Estimated by a model fitted to DFT

cubic C(110) covered by orthorhombic MoGe2(001) by estimated r2SCAN+rVV10 (remark: this method failed a lab check: work of separation) -> work of separation 3.89 J/m²
Ba(110)–Al-ended LiAlO2(101) interface by estimated r2SCAN+rVV10 (remark: this method failed a lab check: a work of adhesion's change between two substrates) -> work of separation 1.63 J/m²
I4/mmm MoSi2(101) on Imma BaPbO3(100) by estimated r2SCAN+rVV10 (remark: this method failed a lab check: work of separation) -> work of separation 3.71 J/m²
P63/mmc Cr2AlC(0001) on Fd-3m Ca2Nb2O7(110) by estimated r2SCAN+rVV10 (remark: this method failed a lab check: work of separation) -> work of separation 1.23 J/m²
C2/m TaAs2(10-1) on P-3m1 NiTe2(0001) by estimated r2SCAN+rVV10 -> work of separation 0.54 J/m²
cubic Xe(111) covered by monoclinic PbTi3O7(001) by estimated r2SCAN+rVV10 -> work of separation 0.23 J/m²
Fm-3m Cu(110) on Pm-3m Ca3PN(110) by estimated r2SCAN+rVV10 (remark: this method failed a lab check: work of separation) -> work of separation 1.8 J/m²
R-3 MgPSe3(0001) on Fm-3m Li2O(111) by estimated r2SCAN+rVV10 -> work of separation 0.31 J/m²
Fm-3m Pt(110) on Pbam Ti9Se2(010) by estimated r2SCAN+rVV10 -> work of separation 4.25 J/m²
orthorhombic InPO4(011) covered by orthorhombic Y3Ge4(001) by estimated r2SCAN+rVV10 (remark: this method failed a lab check: work of separation) -> work of separation 1.89 J/m²
Fm-3m HgPo(100) on P-3m1 Mg3Sb2(10-11) by estimated r2SCAN+rVV10 (remark: this method failed a lab check: work of separation) -> work of separation 0.82 J/m²
cubic NdTe(100) covered by hexagonal Er(10-10) by estimated r2SCAN+rVV10 -> work of separation 1.52 J/m²